formula  method  remark  avg. bond length [Å]
Co-B-Fe-Ta glass (31 at.% B, 28 at.% Fe and 5 at.% Ta, balance Co)  ML-DFT (r2SCAN)  a learned potential made the glass  2.396
zinc tin gallium oxide glass (Sn/(Zn+Sn+Ga) = 0.24, Ga/(Zn+Sn+Ga) = 0.23)  ML-r2SCAN+rVV10  a learned potential made the glass  1.993
amorphous As62Sb15Te17Se6  ML-r2SCAN+rVV10  a learned potential made the glass  2.603
amorphous B63Co37 oxide  ML-r2SCAN+rVV10  a learned potential made the glass  1.638
amorphous Si81Zr8Mg11  ML-DFT (r2SCAN)  a learned potential made the glass  2.605
amorphous Co55Hf21Lu17Ta7  ML-DFT (r2SCAN)  a learned potential made the glass  2.819
aluminum barium hafnium oxide glass (Ba/(Al+Ba+Hf) = 0.4, Hf/(Al+Ba+Hf) = 0.19)  ML-r2SCAN+rVV10  a learned potential made the glass  2.336
Co-Si-B glass (16 at.% Si and 4 at.% B, balance Co)  ML-DFT (r2SCAN)  a learned potential made the glass  2.479
aluminum zirconium lanthanum oxide glass (Zr/(Al+Zr+La) = 0.37, La/(Al+Zr+La) = 0.23)  ML-r2SCAN+rVV10  a learned potential made the glass  2.139
amorphous Ta75P13Zr12 oxide  ML-r2SCAN+rVV10  a learned potential made the glass  1.935
Se-Te-Si glass (15 at.% Te and 5 at.% Si, balance Se)  ML-r2SCAN+rVV10  a learned potential made the glass  2.424
amorphous Zr34H33Si33 at 2.321 g/cm³  ML-r2SCAN+rVV10  a learned potential made the glass  2.261